Machine-learning estimates for possibly hypothetical materials (not calculations):

At the ML-r²SCAN+rVV10 level, Au(001) deposited on CaCO3(10−14) shows a spacing of 2.4 Å.
At the ML-r²SCAN+rVV10 level, Cd(0001) deposited on Ca-terminated CaZrO3(010) shows a spacing of 2.8 Å.
According to ML-r²SCAN+rVV10, Ir(001) deposited on LiYF4(101) has a spacing of 2.1 Å.
At the ML-r²SCAN+rVV10 level, Ag(001) deposited on KMgF3(110) shows a spacing of 2.3 Å.
According to ML-r²SCAN+rVV10, Ru(0001) deposited on W2C(111) has a spacing of 1.7 Å.
At the ML-r²SCAN+rVV10 level, Pd(001) on V2C(110) (ζ-Fe2N structure) shows a spacing of 1.5 Å.
According to ML-r²SCAN+rVV10, Al(111) deposited on N-terminated Ta2N(0001) has a spacing of 1.5 Å.
At the ML-r²SCAN+rVV10 level, CuZn(110) deposited on PdSi(011) shows a spacing of 1.7 Å.
At the ML-r²SCAN+rVV10 level, Sn(100) deposited on tetragonal zirconia-structured ZrO2(101) shows a spacing of 2.4 Å.
At the ML-r²SCAN+rVV10 level, Rh(111) deposited on TaN-terminated ε-TaN-structured TaN(0001) shows a spacing of 2.0 Å.
At the ML-r²SCAN+rVV10 level, Zr(0001) deposited on anatase-structured TiO2(001) shows a spacing of 1.2 Å.
At the ML-r²SCAN+rVV10 level, Al3Sc(111) deposited on CaF2(110) shows a spacing of 2.3 Å.
At the ML-r²SCAN+rVV10 level, Pt(111) deposited on LiGaO2(010) shows a spacing of 2.1 Å.
According to ML-r²SCAN+rVV10, Tl(0001) deposited on Ta2C(01−12) has a spacing of 2.0 Å.
According to ML-r²SCAN+rVV10, Ni(001) deposited on B2O3(01−11) has a spacing of 1.9 Å.
At the ML-r²SCAN+rVV10 level, CuPd(110) on TiSi2(010) (C49 structure) shows a spacing of 1.7 Å.
According to ML-r²SCAN+rVV10, Pt(111) on NiGe(011) (MnP structure) has a spacing of 1.8 Å.
At the ML-r²SCAN+rVV10 level, W(110) deposited on Hf-terminated HfB2(0001) shows a spacing of 2.5 Å.
According to ML-r²SCAN+rVV10, Cu(001) deposited on ScPO4(100) has a spacing of 2.0 Å.
At the ML-r²SCAN+rVV10 level, RuAl(110) deposited on Ga-terminated Ti2GaC(0001) shows a spacing of 2.1 Å.
At the ML-r²SCAN+rVV10 level, Ga(010) on ScN(001) (rock salt structure) shows a spacing of 2.3 Å.
At the ML-r²SCAN+rVV10 level, Rh(001) deposited on PtCoO2(11−20) shows a spacing of 1.8 Å.
According to ML-r²SCAN+rVV10, V(110) deposited on Sr-terminated SrSnO3(010) has a spacing of 2.3 Å.
According to ML-r²SCAN+rVV10, Al(111) deposited on Mo5Si3(101) has a spacing of 1.7 Å.
At the ML-r²SCAN+rVV10 level, TiAl(101) on B-ended Mo2B(001) (CuAl2 structure) shows a spacing of 1.5 Å.
At the ML-r²SCAN+rVV10 level, Ni(001) deposited on RuB2(110) shows a spacing of 1.5 Å.
At the ML-r²SCAN+rVV10 level, Cu(111) deposited on BeO(11−20) shows a spacing of 2.3 Å.
At the ML-r²SCAN+rVV10 level, Ce(001) deposited on MgTiO3(10−14) shows a spacing of 1.4 Å.
At the ML-r²SCAN+rVV10 level, CuAu(101) deposited on Sr-terminated SrZrO3(101) shows a spacing of 2.5 Å.
According to ML-r²SCAN+rVV10, Cu3Au(111) deposited on baddeleyite-structured HfO2(111) has a spacing of 1.9 Å.
According to ML-r²SCAN+rVV10, Ga(010) deposited on corundum-structured In2O3(01−12) has a spacing of 1.6 Å.
According to ML-r²SCAN+rVV10, AgMg(110) deposited on Na2O(111) has a spacing of 2.9 Å.